Formula	Method	Remark	Result
InGaSb (In fraction 0.5)–In0.375Al0.3125Ga0.3125As heterointerface on a (001) GaSb substrate	ML-HSE06 with spin–orbit coupling	this method failed a lab check	CBM of In0.375Al0.3125Ga0.3125As relative to In0.5Ga0.5Sb -0.41 eV
AlPSb (Sb fraction 0.625)–Al0.25Ga0.75As0.5Sb0.5 heterointerface on a (001) InAs substrate	ML-HSE06 with spin–orbit coupling	this method failed a lab check	CBM of Al0.25Ga0.75As0.5Sb0.5 relative to AlP0.375Sb0.625 -0.17 eV